A fitted model's guesses for real and hypothetical materials

[ML-r2SCAN+rVV10 shifted to the HSE06 gap] C12H10Cl2HgCo2 (P-1, no. 2): 589 nm absorption coefficient due to k-conserving transitions = 0.0 per μm
[ML-r2SCAN shifted to the HSE06 gap] CeNa2P2 (P-3m1, no. 164): 589 nm absorption coefficient due to k-conserving transitions = 17.2 per μm
[ML-r2SCAN+U shifted to the HSE06 gap] LuLaBaF6 (P-31c, no. 163): 589 nm absorption coefficient due to k-conserving transitions = 0.2 per μm
[ML-r2SCAN+U shifted to the HSE06 gap] MgNi3C4O12 (R32, no. 155): 589 nm absorption coefficient due to k-conserving transitions = 0.0 per μm
[ML-r2SCAN shifted to the HSE06 gap] AgK3Sb2S5O5 (P1, no. 1): 589 nm absorption coefficient due to k-conserving transitions = 0.0 per μm
[ML-r2SCAN+U shifted to the HSE06 gap] W2NbAlO8 (P2/c, no. 13): 589 nm absorption coefficient due to k-conserving transitions = 11.0 per μm
[ML-r2SCAN+rVV10 shifted to the HSE06 gap] potassium monophosphide (P2_12_12_1, no. 19): 589 nm absorption coefficient due to k-conserving transitions = 4.2 per μm
[ML-r2SCAN shifted to the HSE06 gap] Fr3(SeO4)F (I4/mcm): 589 nm absorption coefficient due to k-conserving transitions = 0.0 per μm
[ML-r2SCAN shifted to the HSE06 gap] Cs2H2SnP4O14 (P-1, no. 2): 589 nm absorption coefficient due to k-conserving transitions = 0.0 per μm
[ML-r2SCAN shifted to the HSE06 gap] C6H20N4Si (P-1): 589 nm absorption coefficient due to k-conserving transitions = 0.0 per μm
[ML-r2SCAN shifted to the HSE06 gap + spin-orbit coupling] PbBiAg2KI5Cl3 (P-1, no. 2): 589 nm absorption coefficient due to k-conserving transitions = 0.4 per μm
[ML-r2SCAN+rVV10 shifted to the HSE06 gap] PaBa2K3Po6 (C2/m, no. 12): 589 nm absorption coefficient due to k-conserving transitions = 1.9 per μm
[ML-r2SCAN+rVV10 shifted to the HSE06 gap] TlLiCl2 (Cmcm, no. 63): 589 nm absorption coefficient due to k-conserving transitions = 0.0 per μm
[ML-r2SCAN+U shifted to the HSE06 gap] VAgF5 (C2/c, no. 15): 589 nm absorption coefficient due to k-conserving transitions = 0.0 per μm
[ML-r2SCAN shifted to the HSE06 gap + spin-orbit coupling] PbB2Se4 (Cccm, no. 66): 589 nm absorption coefficient due to k-conserving transitions = 0.6 per μm
[ML-r2SCAN shifted to the HSE06 gap + spin-orbit coupling] TlNa3Br4 (I4/mmm, no. 139): 589 nm absorption coefficient due to k-conserving transitions = 0.0 per μm